Estimates, from a fitted model

# ML-estimated stiffness coefficient C44 [GPa]; ML-estimated enthalpy of formation ΔH_f [eV per atom]; ML-estimated shear modulus [GPa]; ML-estimated volume per atom [Å³]; ML-estimated Debye temperature [kelvins]
TiNi4, 98, -0.34, 84, 11.59, 431
Mg0.99Mn0.01O2H2, 21.8, -1.92, 36.9, 8.19, 576
BIr, 89, -0.23, 91, 10.27, 310
RbSrF3, 16.3, -3.67, 21.8, 20.1, 295
Na2PtCl6, 9.1, -1.29, 8.0, 23.8, 175
Ho3.6Sr0.4MgCr, 23.4, -0.05, 23.3, 28.3, 193
AlAsS4 (P3121), 19.2, -0.58, 12.2, 23.9, 244
PbMg0.46Nb0.54O3, 71, -2.25, 59, 13.01, 343
BaLiBr0.6F2.4, 36.7, -3.51, 32.1, 16.03, 323
VHf3, 35.6, -0.04, 37.0, 20.3, 174
Ca2.94Mg0.06Fe1.96Al0.04Si3O12, 82, -2.99, 88, 10.94, 723
ZrSn, 44.9, -0.69, 51, 22.4, 294
Rb0.15Cs0.85CaF3, 22.1, -3.74, 27.0, 18.69, 323
La3V4Zn5As3O15, 45.4, -2.36, 54, 13.17, 387
Si0.7C1.3, 176, -0.18, 207, 9.42, 1188
As0.96Pt0.04, 35.8, -0.07, 34.2, 21.7, 286
BaNi, 8.5, -0.05, 11.7, 28.6, 152
PrSi2Ir2, 108, -1.05, 98, 16.84, 338
InTaS4, 16.9, -0.90, 22.9, 21.7, 229
Ti0.53Fe0.47, 91, -0.22, 102, 13.29, 539
SnRu3, 94, 0.02, 88, 15.05, 339
ZrTiBr, 30.8, -0.90, 33.1, 21.6, 269
La0.01Sc2.82O4, 94, -3.96, 90, 11.86, 682
CoCd3, 40.0, 0.08, 33.1, 18.30, 230
Ta0.3W0.7, 121, -0.08, 126, 16.52, 340
Ag0.99Te0.01, 44.4, -0.01, 29.3, 17.21, 223
ZnBrF, 11.5, -1.85, 16.8, 19.86, 224
Mn3Sn5, 37.9, -0.08, 35.8, 19.84, 257
Nb0.42Te0.58, 59, -0.56, 39.5, 25.5, 222
InAsO4, 51, -1.69, 45.1, 12.81, 395
CrRhPt, 151, -0.19, 120, 13.97, 389
Ga3Rh3W, 79, -0.51, 82, 14.37, 332